Machine-learning estimates, not calculations

ML-estimated r2SCAN+rVV10 run on C-terminated W₂C (110) covered by Y (0001) (remark: this method has passed no lab check, and failed one on pairs that react) finished: work of separation = 3.89 J/m²
ML-estimated r2SCAN+rVV10 run on film of hcp Er (0001) on tetragonal Ba₃SiO₅ (001) (remark: this method failed a lab check: work of separation) finished: work of separation = 1.27 J/m²
ML-estimated r2SCAN+rVV10 run on B-terminated YB₂ (0001) covered by CuAu (101) (remark: this method has passed no lab check, and failed one on pairs that react) finished: work of separation = 3.74 J/m²
ML-estimated r2SCAN+rVV10 run on Sn-terminated Zr₂SnC (0001) covered by Mo (110) (remark: this method has passed no lab check, and failed one on pairs that react) finished: work of separation = 3.62 J/m²
ML-estimated r2SCAN+rVV10 run on film of rock-salt TbAs (100) on P-AuBr (001) (remark: this method failed a lab check: work of separation) finished: work of separation = 0.54 J/m²
ML-estimated r2SCAN+rVV10 run on film of orthorhombic CaBr₂ (010) on rhombohedral CdCN₂ (01-12) finished: work of separation = 0.42 J/m²
ML-estimated r2SCAN+rVV10 run on P63/mmc Ti(0001) on R-3m SnSb2Te4(0001) (remark: this method failed a lab check: work of separation) finished: work of separation = 2.01 J/m²
ML-estimated r2SCAN+rVV10 run on film of tetragonal TaO₂ (100) on cubic TlBr (110) (remark: this method failed a lab check: work of separation) finished: work of separation = 0.44 J/m²